A fitted model's guesses for possibly hypothetical materials.

* P4Sc3Ti (Cmmm): ML-r²SCAN atomisation energy per atom including spin-orbit effects 5.38 eV/atom
* Se2(TeO3)3 (P21/c): ML-HSE predicted smallest direct band-gap energy Eg,dir 4.37 eV
* CaY5 (Amm2): ML-r²SCAN density of states at the Fermi level 0.80 per eV per atom
* RbBaScCl6 (P-31c): ML-r2SCAN with spin–orbit coupling r²SCAN energy gap with spin-orbit interaction 4.61 eV
* Ba8FeRh3 (R-3m): ML-r2SCAN+rVV10 imaginary part of the dielectric function at 633 nm 12.6
* I6InNa2Pu (R3): ML-r2SCAN+rVV10 shifted to the HSE06 gap direct-transition absorption onset at α = 1 × 10⁴ cm⁻¹ 2.35 eV
* Zn3Ag6RhN2 (I4/mmm): ML-r²SCAN electronic density of states at the Fermi level N(EF) 0.261 per eV per atom
* B6HfRh (I4/mmm): ML-r²SCAN imaginary part of the dielectric function at 633 nm 15.5
* Cu4O10SSe (P-31m): ML-r²SCAN Young's modulus 142 GPa
* FeInO2 (R-3m): ML-r²SCAN lattice vibrational free energy at 600 K -86 meV per atom
* Cs2Li2TiSe4 (C2/m): ML-r2SCAN with spin–orbit coupling valence-band linear Rashba/Dresselhaus spin-splitting coefficient 0.0000 eV Å
* MgO4SiV (Pnma): ML-r2SCAN+U hole effective mass along the c axis 25.6 mₑ
* LaNb3O9 (C2): ML-r²SCAN hydrostatic piezoelectric strain coefficient (magnitude) 23.33 pC/N
* AlHfNi2 (P6_3/mmc): ML-r²SCAN predicted band gap with SOC 0.00 eV
* CrIn5Se (P4/mmm): ML-r²SCAN atomic volume 25.1 Å^3/atom
* F4NiRa (Cmc2_1): ML-r²SCAN magnetic energy difference ΔE = E_other − EFM (lowest-energy other order) -53 meV per magnetic atom
* CF6Os (P2_1/m): ML-r2SCAN shifted to the HSE06 gap 589 nm birefringence 0.135
* La5Ru2Sc (I4/mcm): ML-r²SCAN λ at the reflectance dip 508 nm
* YCo2SiAs (I4mm): ML-r²SCAN interband contribution to ε2 at 2 eV 11.8
* Heusler AlHfRh2: ML-r²SCAN lattice vibrational free energy at 200 K 7.6 meV per atom
* B12Nb (P-4m2): ML-r²SCAN interband contribution to ε2 at 1 eV 16.1
* Be2N2Sr (I4/mcm), substitutional C on the N site (C_{N}), growth conditions giving the lowest defect formation energy: ML-r2SCAN with HSE06 band edges (remark: further charges may be stable) formation energy in the +2 charge state with the Fermi level at the valence band maximum 0.36 eV
* CoNiP4 (R-3m): ML-r²SCAN interband contribution to ε2 at 1 eV 11.7
* C9CsGaTe2 (Fmmm): ML-r²SCAN interband contribution to ε2 at 1 eV 4.19